{"formula": "PuHBrCl", "sg": "R3m", "xc": "ML-HSE06", "estimated electronic band gap [eV]": 3.2}
{"formula": "NaNbB2O6", "sg": "R-3", "xc": "ML-HSE06", "estimated electronic band gap [eV]": 4.9}